Machine-learning estimates, not calculations

## Mg(0001) [P63/mmc]/Ni3Se2(11-20) [R32] interface
ML-r2SCAN+rVV10 results
work per unit area to separate the interface into two free surfaces: 2.38 J/m2

## C2/m TaAs2(20-1) on P6/mmm TaB2(10-11)
ML-r2SCAN+rVV10 results
work per unit area to separate the interface into two free surfaces: 1.86 J/m2

## NiGe(001) [Pnma]/Ni5Ge3(110) [C2] interface
ML-r2SCAN+rVV10 results
work per unit area to separate the interface into two free surfaces: 3.15 J/m2

## HoRh(110) [Pm-3m]/Ag2SiO3(010) [P212121] interface
ML-r2SCAN+rVV10 results
remark: this method failed a lab check: work of separation
work per unit area to separate the interface into two free surfaces: 3.03 J/m2

## Cu3Au(100) [Pm-3m]/HoTl(100) [Pm-3m] interface
ML-r2SCAN+rVV10 results
work per unit area to separate the interface into two free surfaces: 3.17 J/m2

## R-3 ScCl3(0001) on Pmc21 AlInN2(110) [wurtzite (10-10)]
ML-r2SCAN+rVV10 results
work per unit area to separate the interface into two free surfaces: 0.37 J/m2

## ZnSiO3(110) [C2/c]/MgGeO3(110) [C2/c] interface
ML-r2SCAN+rVV10 results
work per unit area to separate the interface into two free surfaces: 1.39 J/m2

## V3S(110) [I-42m]/Cd(0001) [P63/mmc] interface
ML-r2SCAN+rVV10 results
work per unit area to separate the interface into two free surfaces: 1.59 J/m2

## TiSe(10-10) [P63/mmc]/TiAlN2(001) [P4/mmm] [rock salt (100)] interface
ML-r2SCAN+rVV10 results
work per unit area to separate the interface into two free surfaces: 1.06 J/m2

## NbN(100) [Fm-3m]/ScPtSb(110) [F-43m] interface
ML-r2SCAN+rVV10 results
remark: this method failed a lab check: work of separation
work per unit area to separate the interface into two free surfaces: 1.74 J/m2

## Pd7Se4(010) [P21212]/LaZn5(10-10) [P6/mmm] interface
ML-r2SCAN+rVV10 results
work per unit area to separate the interface into two free surfaces: 3.02 J/m2

## SrTe(100) [Fm-3m]/CdO(100) [Fm-3m] interface
ML-r2SCAN+rVV10 results
work per unit area to separate the interface into two free surfaces: 0.76 J/m2

## PdCu3(110) [Pm-3m]/Si(110) [Fd-3m] interface
ML-r2SCAN+rVV10 results
remark: this method failed a lab check: work of separation
work per unit area to separate the interface into two free surfaces: 3.14 J/m2

## AuSn(10-10) [P63/mmc]/BiInO3(100) [Pna21] interface
ML-r2SCAN+rVV10 results
remark: this method failed a lab check: work of separation
work per unit area to separate the interface into two free surfaces: 0.96 J/m2

## HoRh(110) [Pm-3m]/ThCl4(101) [I41/amd] interface
ML-r2SCAN+rVV10 results
remark: this method failed a lab check: work of separation
work per unit area to separate the interface into two free surfaces: 0.91 J/m2

## Zr3Te(110) [I-4]/NbN(10-10) [P-6m2] interface
ML-r2SCAN+rVV10 results
work per unit area to separate the interface into two free surfaces: 3.78 J/m2

## In4Se3(100) [Pnnm]/KMgF3(100) [Pm-3m] interface
ML-r2SCAN+rVV10 results
work per unit area to separate the interface into two free surfaces: 0.39 J/m2

## 6H SiC(0001)B/B6P(0001) [R-3m] interface
ML-r2SCAN+rVV10 results
work per unit area to separate the interface into two free surfaces: 5.79 J/m2

## CaTi2O4(001) [Cmcm]/IrO2(100) [P42/mnm] interface
ML-r2SCAN+rVV10 results
work per unit area to separate the interface into two free surfaces: 3.17 J/m2

## Cu2HgSiSe4(110) [Pmn21]/HfO2(10-1) [P21/c] interface
ML-r2SCAN+rVV10 results
work per unit area to separate the interface into two free surfaces: 0.55 J/m2

## LiBr(100) [Fm-3m]/CaI2(0001) [P-3m1] interface
ML-r2SCAN+rVV10 results
work per unit area to separate the interface into two free surfaces: 0.18 J/m2

## Sr2NI(0001) [R-3m]/Al2O3(0001) [R-3c] interface
ML-r2SCAN+rVV10 results
work per unit area to separate the interface into two free surfaces: 0.27 J/m2

## P63/mmc PtSn(10-10) on Pnma LaRhO3(100)
ML-r2SCAN+rVV10 results
remark: this method failed a lab check: work of separation
work per unit area to separate the interface into two free surfaces: 2.06 J/m2

## TaN(100) [Fm-3m]/RuB2(001) [Pmmn] interface
ML-r2SCAN+rVV10 results
work per unit area to separate the interface into two free surfaces: 3.27 J/m2